Estimates from a network trained on simulations for materials that may not exist (not calculations):

* monoclinic PbCdI4 in #12: ML-r²SCAN+rVV10 shifted to the HSE06 gap birefringence in the long-wavelength limit 0.078
* CaGa2IrO6 in C2/c: ML-r²SCAN+U shifted to the HSE06 gap birefringence in the long-wavelength limit 0.45
* monoclinic CsCaSiO4H in #4: ML-r²SCAN shifted to the HSE06 gap birefringence in the long-wavelength limit 0.0200
* CaMg4Te5 in I-4: ML-r²SCAN+rVV10 shifted to the HSE06 gap birefringence in the long-wavelength limit 0.0072
* tetragonal Al2CaSe4 in #125: ML-r²SCAN+rVV10 shifted to the HSE06 gap birefringence in the long-wavelength limit 0.108
* tetragonal ZnSr8Se12 in #109: ML-r²SCAN+rVV10 shifted to the HSE06 gap birefringence in the long-wavelength limit 0.32
* rhombohedral LaGa3Bi4O12 in #155: ML-r²SCAN shifted to the HSE06 gap birefringence in the long-wavelength limit 0.056
* orthorhombic Zn2CaO3 in #62: ML-r²SCAN shifted to the HSE06 gap birefringence in the long-wavelength limit 0.0244